Q: What does ML-HSE06 give for K5Pb3As3 (Pnma)?
A: The clamped-ion dielectric permittivity ε(∞) is 7.80.

Q: What does ML-r2SCAN give for AuAgMgF6 (P42nm)?
A: The clamped-ion dielectric permittivity ε(∞) is 5.08.

Task: estimate the ML-r2SCAN result for Al4As3P (P-43m).
Answer: electronic contribution to the dielectric constant from r2SCAN 8.0

Q: What does ML-r²SCAN+U and HSE06 give for Bi2NiSnO6 (P21/c)?
A: The clamped-ion dielectric permittivity ε(∞) is 5.69.